Estimated by a model fitted to DFT

{"compound": "boron phosphide (110)/rubidium selenide (110) interface", "method": "ML-r²SCAN+rVV10", "work of separation [J/m²]": 0.6}
{"compound": "P41212 TeO2(110) on P-6m2 GaSe(0001)", "method": "ML-r²SCAN+rVV10", "work of separation [J/m²]": 0.2}
{"compound": "neodymium(0001)/NbBO4(100) interface", "method": "ML-r²SCAN+rVV10", "remark": "this method failed a lab check: work of separation", "work of separation [J/m²]": 2.5}
{"compound": "niobium carbide (100)/Pd13Te3(100) interface", "method": "ML-r²SCAN+rVV10", "work of separation [J/m²]": 2.9}
{"compound": "lanthanum bismuthide (100)/germanium selenide (100) interface", "method": "ML-r²SCAN+rVV10", "remark": "this method failed a lab check: work of separation", "work of separation [J/m²]": 0.7}
{"compound": "titanium disilicide (001) (C49 structure)–hafnium(0001) interface", "method": "ML-r²SCAN+rVV10", "remark": "this method has passed no lab check, and failed one on pairs that react", "work of separation [J/m²]": 4.1}
{"compound": "Pt3Sn(111) on TaN-ended Ta2N(10−11) (ε-Fe2N structure)", "method": "ML-r²SCAN+rVV10", "remark": "this method has passed no lab check, and failed one on pairs that react", "work of separation [J/m²]": 3.1}
{"compound": "discandium carbide (10-10)/platinum(111) interface", "method": "ML-r²SCAN+rVV10", "work of separation [J/m²]": 4.1}
{"compound": "Mn2Au(110)/iridium(111) interface", "method": "ML-r²SCAN+rVV10", "work of separation [J/m²]": 4.4}
{"compound": "Sr2GeSe4(100)/LiC(011) interface", "method": "ML-r²SCAN+rVV10", "work of separation [J/m²]": 0.4}
{"compound": "BaAg5(0001)/strontium chloride (111) interface", "method": "ML-r²SCAN+rVV10", "remark": "this method failed a lab check: work of separation", "work of separation [J/m²]": 0.3}
{"compound": "P63/mmc Hf2S(10-10) on P63/mmc Lu(0001)", "method": "ML-r²SCAN+rVV10", "work of separation [J/m²]": 2.9}